Output of a DFT surrogate for known or invented materials

BeAl2O4 in Pnma, interstitial H
functional: an ML model of the study of a defect (r2SCAN, against HSE06's band edges)
remark: further charges may be stable
defect's formation energy in mid-gap, under the growth that favours it: 2.62 eV

amorphous ZrO2/largely disordered Lu3W interface, with 7 O/nm² at the interface
functional: ML-DFT (r2SCAN)
remark: a learned potential made the glass; this method failed a lab check
effective work function: 3.45 eV

Sr3NiON2 in P4/mmm
functional: ML-r2SCAN and PBEsol+U
static dielectric constant: 19.0

AcPdTa in P-62m
functional: ML-DFT (r2SCAN)
formation energy: -0.21 eV per atom

K3Mg4Ga4(NAg)F24·Rb2Ag in P1, No. 1
functional: ML-hybrid DFT (HSE06)
predicted band gap: 4.17 eV

Ga3SbS3 in Pmn21, (010) surface
functional: ML-r2SCAN+rVV10
surface energy: 0.51 J/m²

non-crystalline As23Ge35Se42
functional: an ML model of a learned potential
density: 4.54 g/cm³

Cs8P2Se in Immm, No. 71
functional: ML-hybrid DFT (HSE06)
predicted band gap: 1.00 eV

Zr8Ga2Sn5Bi3 in P1, No. 1
functional: ML-r2SCAN+rVV10
predicted band gap: 0.00 eV

amorphous As48Al30La22 oxide
functional: ML-DFT (r2SCAN)
remark: a learned potential made the glass
formation energy: -2.69 eV/atom

Ge9MnO8(SbO4)2 in R-3m, No. 166
functional: ML-r2SCAN+U+rVV10
predicted band gap: 2.66 eV

U6Fe16Si7 in Fm-3m, (331) surface
functional: ML-DFT (r2SCAN)
work function: 3.86 eV

amorphous Nb64Ca21P11W4
functional: ML-DFT (r2SCAN)
remark: a learned potential made the glass
formation energy: 0.04 eV/atom

RuAl (110) deposited on orthorhombic perovskite-type CaSnO3 (001)
functional: ML-r2SCAN+rVV10 with HSE06 band edges
electron barrier: 0.55 eV

Ni5In3 in Pmmn, No. 59, (001) slab
functional: ML-DFT (r2SCAN)
work function: 4.40 eV

CaGeHfO5 in C2/c, Sb on Ge's site, in the growth that favours it most
functional: ML-r2SCAN with HSE06 band edges
remark: further charges may be stable
formation energy with Fermi level in mid gap: 0.71 eV

GaN covered by amorphous Al0.6Tm0.4O1.9
functional: ML-r2SCAN with hybrid band edges
remark: a learned potential made the glass; this method failed a lab check; 4f levels left out
electron barrier: 2.28 eV

Ge in hcp Co at 500 K
functional: ML-DFT (r2SCAN)
free energy of segregation to grain boundaries: -0.29 eV

Cu2AuGe4 in C2/m, No. 12
functional: ML-DFT (r2SCAN)
bulk modulus: 95 GPa

LiMoIn26P26 in F-43m, No. 216
functional: ML-DFT (r2SCAN)
plasma frequency: 0.92 eV

non-crystalline P10Se64Si26
functional: ML-DFT (r2SCAN)
remark: a learned potential made the glass
static dielectric constant: 6.42

PbHfxTi1−xO3 (x = 0.25)/Sr0.5Ca0.5Sn0.75Ge0.25O3 heterojunction, strained to BaHf0.25Ti0.75O3 (001)
functional: an ML model of a dielectric-dependent hybrid with spin–orbit coupling
remark: this method failed a lab check
hole barrier from the first layer into the second: 1.55 eV

non-crystalline Si0.64Zr0.23Mg0.07Al0.06OxNy (N/(N+O) = 0.28)
functional: ML-r2SCAN with HSE06's shift
remark: a learned potential made the glass; this method failed a lab check
predicted Tauc gap: 4.15 eV

Au, dilute limit of Ge doping
functional: ML-DFT (r2SCAN)
heat of solution from its element: 0.65 eV

YGa6 on α-Ga2O3 (0001)
functional: ML-r2SCAN with HSE06 band edges
remark: this method failed a lab check
electron barrier: 0.53 eV

TiBi2 in I4/mmm, No. 139, (001) slab
functional: ML-r2SCAN+rVV10
surface energy: 0.44 J/m²

non-crystalline Hf0.81Si0.19OxNy (N/(N+O) = 0.16)
functional: ML-r2SCAN+rVV10
remark: a learned potential made the glass
density: 8.38 g/cm³

Zr4Au2C3 in P-3m1, No. 164, (0001) slab
functional: ML-DFT (r2SCAN)
surface energy: 0.87 J/m²

Mn in Pm-3n, No. 223
functional: ML-DFT (r2SCAN)
predicted band gap: 0.00 eV

K3Sb in Fm-3m, No. 225, oxygen substituting for antimony, at the chemical potential limit most favorable to the defect
functional: ML-r2SCAN+rVV10 with HSE06 band edges
remark: further charges may be stable
formation energy with Fermi level in mid gap: 1.51 eV

amorphous Ba0.8Si0.2O1.2 on GaN
functional: ML-r2SCAN with hybrid band edges
remark: a learned potential made the glass; this method failed a lab check
electron barrier: 1.35 eV

SnO2 in P42/mnm, No. 136, fluorine substituting for oxygen
functional: ML-hybrid DFT (HSE06)
remark: further charges may be stable
transition level above valence band (+1/0): 2.85 eV